# Predictions of a model fitted to DFT for possibly hypothetical materials

## glassy SiMgON (31.5 at.% Si, 9.9 at.% Mg, 29.9 at.% O and 28.7 at.% N)
ML-r2SCAN meta-GGA results
remark: a learned potential made the glass
DC dielectric constant: 7.8

## glassy hafnium lutetium zirconium oxide (Lu/(Hf+Lu+Zr) = 0.33, Zr/(Hf+Lu+Zr) = 0.07)
ML-r2SCAN meta-GGA results
remark: a learned potential made the glass
DC dielectric constant: 18.1

## amorphous Zr59Mg27Ta14 oxynitride with 15% N
ML-r2SCAN meta-GGA results
remark: a learned potential made the glass
DC dielectric constant: 22.2

## amorphous Zn69Ga16Ta15 oxide
ML-r2SCAN meta-GGA results
remark: a learned potential made the glass
DC dielectric constant: 14.5

## glassy Hf–As–Se (41 at.% Hf, 12 at.% As and 47 at.% Se)
ML-r2SCAN meta-GGA results
remark: a learned potential made the glass
DC dielectric constant: 18.5

## glassy titanium niobium lanthanum oxide (Nb/(Ti+Nb+La) = 0.16, La/(Ti+Nb+La) = 0.04)
ML-r2SCAN meta-GGA results
remark: a learned potential made the glass
DC dielectric constant: 31.3

## glassy germanium hafnium tantalum oxide (Hf/(Ge+Hf+Ta) = 0.24, Ta/(Ge+Hf+Ta) = 0.17)
ML-r2SCAN meta-GGA results
remark: a learned potential made the glass
DC dielectric constant: 10.0

## amorphous Ti78Zr12Al10 oxide
ML-r2SCAN meta-GGA results
remark: a learned potential made the glass
DC dielectric constant: 27.7

## glassy zirconium magnesium tellurium phosphorus oxide (Mg/(Zr+Mg+Te+P) = 0.17, Te/(Zr+Mg+Te+P) = 0.13, P/(Zr+Mg+Te+P) = 0.08)
ML-r2SCAN meta-GGA results
remark: a learned potential made the glass
DC dielectric constant: 18.4

## glassy tantalum bismuth niobium oxide (Bi/(Ta+Bi+Nb) = 0.27, Nb/(Ta+Bi+Nb) = 0.26)
ML-r2SCAN meta-GGA results
remark: a learned potential made the glass
DC dielectric constant: 23.2

## amorphous Ge oxynitride with 39% N
ML-r2SCAN meta-GGA results
remark: a learned potential made the glass
DC dielectric constant: 8.9

## glassy SiYON (29.8 at.% Si, 7.9 at.% Y, 43.6 at.% O and 18.7 at.% N)
ML-r2SCAN meta-GGA results
remark: a learned potential made the glass
DC dielectric constant: 8.2

## glassy In-Sn-Zn-O (cation ratio In:Sn:Zn = 39:31:30)
ML-r2SCAN meta-GGA results
remark: a learned potential made the glass
DC dielectric constant: 15.3

## glassy AlBON (22.2 at.% Al, 18.9 at.% B, 52.9 at.% O and 5.9 at.% N)
ML-r2SCAN meta-GGA results
remark: a learned potential made the glass
DC dielectric constant: 6.47

## glassy hafnium boron oxide (B/(Hf+B) = 0.27)
ML-r2SCAN meta-GGA results
remark: a learned potential made the glass
DC dielectric constant: 15.0

## glassy Zn-In-Ga-O (cation ratio Zn:In:Ga = 48:34:18)
ML-r2SCAN meta-GGA results
remark: a learned potential made the glass
DC dielectric constant: 13.9

## glassy aluminum bismuth silicon oxide (Bi/(Al+Bi+Si) = 0.37, Si/(Al+Bi+Si) = 0.26)
ML-r2SCAN meta-GGA results
remark: a learned potential made the glass
DC dielectric constant: 12.2

## glassy GaGeTe (atomic ratio Ga:Ge:Te = 20:30:50)
ML-r2SCAN meta-GGA results
remark: a learned potential made the glass
DC dielectric constant: 21.0

## amorphous Si67Al18Ge15 oxide
ML-r2SCAN meta-GGA results
remark: a learned potential made the glass
DC dielectric constant: 4.49

## glassy indium tin gallium hafnium oxide (Sn/(In+Sn+Ga+Hf) = 0.27, Ga/(In+Sn+Ga+Hf) = 0.21, Hf/(In+Sn+Ga+Hf) = 0.13)
ML-r2SCAN meta-GGA results
remark: a learned potential made the glass
DC dielectric constant: 15.4

## glassy silicon boron aluminum oxide (B/(Si+B+Al) = 0.2, Al/(Si+B+Al) = 0.18)
ML-r2SCAN meta-GGA results
remark: a learned potential made the glass
DC dielectric constant: 4.12

## glassy silicon zirconium oxide (Si0.73Zr0.27O2)
ML-r2SCAN meta-GGA results
remark: a learned potential made the glass
DC dielectric constant: 6.35

## amorphous As31Si69
ML-r2SCAN meta-GGA results
remark: a learned potential made the glass
DC dielectric constant: 13.5

## glassy HfS (atomic ratio Hf:S = 40:60)
ML-r2SCAN meta-GGA results
remark: a learned potential made the glass
DC dielectric constant: 18.7

## glassy aluminum boron calcium silicon oxide (B/(Al+B+Ca+Si) = 0.23, Ca/(Al+B+Ca+Si) = 0.19, Si/(Al+B+Ca+Si) = 0.12)
ML-r2SCAN meta-GGA results
remark: a learned potential made the glass
DC dielectric constant: 7.32

## amorphous Ge11Cu3S35Te51
ML-r2SCAN meta-GGA results
remark: a learned potential made the glass
DC dielectric constant: 20.0

## amorphous Nb48Hf44Cu8 oxide
ML-r2SCAN meta-GGA results
remark: a learned potential made the glass
DC dielectric constant: 20.5

## amorphous Bi28As11Te37Se24
ML-r2SCAN meta-GGA results
remark: a learned potential made the glass
DC dielectric constant: 32.2

## amorphous Ta47Hf45Y8 oxide
ML-r2SCAN meta-GGA results
remark: a learned potential made the glass
DC dielectric constant: 18.7

## amorphous Al54La46 oxynitride with 33% N
ML-r2SCAN meta-GGA results
remark: a learned potential made the glass
DC dielectric constant: 18.6

## glassy titanium aluminum germanium oxide (Al/(Ti+Al+Ge) = 0.3, Ge/(Ti+Al+Ge) = 0.08)
ML-r2SCAN meta-GGA results
remark: a learned potential made the glass
DC dielectric constant: 19.5

## glassy tin boron aluminum oxide (B/(Sn+B+Al) = 0.31, Al/(Sn+B+Al) = 0.11)
ML-r2SCAN meta-GGA results
remark: a learned potential made the glass
DC dielectric constant: 11.1